{"formula": "Zn3RhGaO6", "sg": "P-1", "xc": "ML-G0W0 with spin-orbit coupling", "estimated band gap [eV]": 2.7}
{"formula": "Mg3(PO4)2", "sg": "Cmce", "xc": "ML-HSE06", "estimated band gap [eV]": 7.1}
{"formula": "Cs2TiGe3O9", "sg": "P6_3/m", "xc": "ML-HSE06", "estimated band gap [eV]": 5.0}
{"formula": "LaI2Cl", "sg": "Cmc2_1", "xc": "ML-HSE06+D3", "estimated band gap [eV]": 3.4}
{"formula": "BeZrN2", "sg": "Amm2", "xc": "ML-evGW0", "estimated band gap [eV]": 2.1}
{"formula": "Fr3GaF6", "sg": "Fm-3m", "xc": "ML-HSE06", "estimated band gap [eV]": 7.3}
{"formula": "NaGaSnO4", "sg": "Pnma", "xc": "ML-HSE06", "estimated band gap [eV]": 3.8}
{"formula": "Hf3Sb8RuO24", "sg": "P2/m", "xc": "ML-HSE06", "estimated band gap [eV]": 1.8}
{"formula": "GdAcV2O8", "sg": "I-4m2", "xc": "ML-HSE06", "estimated band gap [eV]": 4.7}
{"formula": "CsNpH2Br8", "sg": "P-1", "xc": "ML-HSE06", "estimated band gap [eV]": 2.0}
{"formula": "V2FeIr", "sg": "Immm", "xc": "ML-HSE06", "estimated band gap [eV]": 0.0}
{"formula": "Sr5Ga2Si3Pt3Rh4", "sg": "C2/m", "xc": "ML-HSE06", "estimated band gap [eV]": 0.0}
{"formula": "Ce4AsS3", "sg": "I4/mmm", "xc": "ML-HSE06", "estimated band gap [eV]": 0.0}
{"formula": "Zn4OS3", "sg": "P4_2/n", "xc": "ML-DD-RSH-CAM with spin-orbit coupling", "estimated band gap [eV]": 3.6}
{"formula": "RaSrWF7", "sg": "P2_1/c", "xc": "ML-HSE06", "estimated band gap [eV]": 3.4}
{"formula": "Be(Cs3)F", "sg": "P4/nmm", "xc": "ML-HSE06", "estimated band gap [eV]": 0.0}